Properties predicted by machine learning for possibly hypothetical materials (not simulated directly):

orthorhombic Ba₂IrO₅ (Pnma)
functional: ML-r2SCAN meta-GGA
shear modulus G: 45 GPa

tetragonal YCuOTe (P4/nmm), (102) facet, from the bulk band edges
functional: ML-r2SCAN meta-GGA
valence band maximum below the vacuum level: 4.1 eV

monoclinic MgScZn₂As₂N (Cc)
functional: ML-r2SCAN meta-GGA
isotope-pure κph at T = 300 K, averaged over directions (BTE, r2SCAN): 3.0 W m-1 K-1

bilayer ZrTiTe4
functional: ML-r2SCAN+rVV10
remark: this method failed a lab check
work of separation: 0.34 J m-2